These calculated values have been blurred a little, so none is exact

{"formula": "4H-SiC", "case": "As substituting for Si with Cl occupying one C site as its nearest neighbour", "xc": "approximate HSE06", "binding energy of the complex formed via As_Si(+1) + Cl_C(-1) + e⁻ → As_Si–Cl_C(-1) [eV]": 1.39}
{"formula": "monoclinic HfO2", "sg": "P21/c", "case": "Ti replacing a Hf atom paired with a H atom at an interstitial site", "xc": "approximate HSE06", "defect-pair binding energy for Ti_Hf(-1) + H_i(+1) → Ti_Hf–H_i(0) [eV]": 0.95}
{"formula": "diamond cubic Si", "sg": "Fd-3m", "case": "complex of S on the Si sublattice and a single Se atom replacing Si at nearest-neighbour separation", "xc": "approximate HSE06", "binding energy (positive if they attract) (Fermi level at the conduction band's bottom) [eV]": 1.77}
{"formula": "wurtzite GaN", "case": "complex of Zn replacing a Ga atom and a V_N vacancy", "xc": "approximate HSE06", "complex binding energy with E_F at the conduction band's bottom [eV]": 0.91}
{"formula": "wurtzite AlN", "case": "substitutional C on the N site and the C-on-N substitution on neighbouring sites", "xc": "approximate HSE06", "remark": "C_N–C_N(+3) may not be converged", "energy released by the reaction C_N(+1) + C_N(+1) + h⁺ → C_N–C_N(+3) [eV]": 2.79}